compound & space group & method & result \\
\hline
hexagonal yttrium indium oxide & P6₃/mmc & ML-r²SCAN & combined IR intensity of all vibrational modes 3657 km/mol \\
tetragonal Y₅AuSe₄ (yttrium gold selenide) & I4/m & ML-r²SCAN & lateral contraction ratio ν 0.258 \\